Output of a DFT surrogate for materials that may not exist (not first-principles results):

[ML-r²SCAN] Au-In compound Au₅In (Cmmm): permittivity at 633 nm (ε1) = -13
[ML-r²SCAN] CaCo₁₂B₆ (calcium cobalt boride) (R3̄m): permittivity at 633 nm (ε1) = -2
[ML-r2SCAN+rVV10] NaTb₃Se₄ (sodium terbium selenide) (Pm3̄m): permittivity at 633 nm (ε1) = -1
[ML-r²SCAN] MnInSn4Pd6 (P4/mmm): permittivity at 633 nm (ε1) = -8
[ML-r²SCAN] VW4Cr (P4/mmm): permittivity at 633 nm (ε1) = 1
[ML-r²SCAN] Ba-Rh-Cu compound Ba₃Rh₄Cu₂ (C2/m): permittivity at 633 nm (ε1) = 1
[ML-r²SCAN] Ca-Zn-In compound Ca₆ZnIn₂ (P4₂/mnm): permittivity at 633 nm (ε1) = -11
[ML-r²SCAN] Ba₂Zn₄Sn₃Sb (barium zinc tin antimonide) (P4̄m2): permittivity at 633 nm (ε1) = 8